Estimates, from a fitted model

compound | ML-estimated polycrystalline bulk modulus [GPa]
In0.756Ga0.084Te | 26.8
KCaF3 | 50
FeDy2BaO5 | 130
CoFeO2 (space group No. 166) | 168
Si4Ag5 | 93
EuH3 (europium trihydride) | 39.5
NaN2.8I0.2 | 20.8
SmNaSe2 | 39.1
Ca2GaBrN2 | 71
Ca0.72Na0.28Fe2As2 | 67
GeP2S3Cl8 | 10.4
HfTlF5 | 39.5
CuS0.6Te1.4O7 | 43.7
Ca0.95Y0.05 | 18.9
Al13Mg3IO22 | 151
Ni0.53Mg0.47O | 173
LiK3Ir2O6 | 67
Mn2Cr0.1Mo0.9P12 | 139
Fe5Y2LiSi2B4 | 145
Be4Sb3 | 65
Mo0.05Na0.95Ga1.92 | 41.8
ScNiO3 | 196
Ru2TmSi2 | 157
MoFeCaO4 | 122
Zn0.8Fe0.2Se | 60
OSi | 39.4
InCl3 (indium(III) chloride) | 13.4
Pd0.9Pt0.1H | 161
BaYbSi4N7 | 177
Ru71P29 | 262
WCl4 (tungsten tetrachloride) | 19.0
Si3Sn7 | 57